Estimates for ideal, clean interfaces

When cubic NiMnSb(100) covered by tetragonal CoPt(001) is calculated with ML-predicted r2SCAN+rVV10, the work of separation is 3.96 J/m².

We ran ML-predicted r2SCAN+rVV10 on I-42d AgAlTe2(110) on F-43m GaSb(110) and found that its work of separation is 1.01 J/m².

We ran ML-predicted r2SCAN+rVV10 on P4/nmm BiOCl(001) on Fd-3m Ge(110) and found that its work of separation is 0.28 J/m².

When tetragonal Y₂BiO₂(103) covered by tetragonal PdHg(101) is calculated with ML-predicted r2SCAN+rVV10, the work of separation is 1.22 J/m².